Estimates, from a fitted model

Columns: ML-estimated Poisson ratio; ML-estimated thermal conductivity [W/(m K)]; ML-estimated characteristic Debye temperature [kelvin]; ML-estimated highest phonon frequency [cm⁻¹]
Cu$_2$TiO$_4$, 0.30 3.55 450 770
C$_2$GeHf$_3$, 0.22 28.4 440 630
FeGd$_3$Si$_7$, 0.22 5.6 400 420
Mg$_3$Sb$_{1.4925}$Bi$_{0.4975}$Te$_{0.0075}$Se$_{0.0025}$, 0.34 1.24 210 250
Ag$_2$Se$_{0.8}$S$_{0.2}$ (P2$_1$2$_1$2$_1$, no. 19), 0.40 0.269 160 250
NbP$_{0.241}$As$_{0.723}$, 0.26 9.8 470 360
Zr$_{1.7}$Ni$_2$Sn$_{1.3}$, 0.30 11.6 350 250
Rb$_3$TbP$_2$, 0.30 1.10 170 250
Er0.64Y0.36Fe2, 0.28 11.5 320 280
BC3Rh3, 0.35 18.5 430 1300
Hf0.99Zr0.01C0.967, 0.17 37.3 570 490
TeIr2, 0.30 19.4 220 240
Y$_2$OSe$_2$, 0.29 2.49 290 440
YI$_{2.76}$Cl$_{0.24}$, 0.27 0.86 130 210
SiVCr, 0.23 7.6 610 460
Ba$_2$Fe$_4$O$_{17}$Sm$_6$, 0.30 3.15 420 680
Au$_{0.98}$Ni$_{0.02}$, 0.42 226 160 150
LuSbO$_4$, 0.30 5.2 410 780
Pr$_5$Ga$_4$, 0.29 1.67 220 180
Hf$_4$NbP$_4$N, 0.26 11.2 380 510
La3Ni0.4212Au1.1388Ti7, 0.34 1.50 220 270
Pt$_{0.96}$Mo$_{0.04}$, 0.39 38.8 230 200
CsBaFeP$_2$, 0.26 1.71 210 390
Ni$_4$Sb$_{2.69}$Sn$_{9.31}$, 0.30 32.6 240 210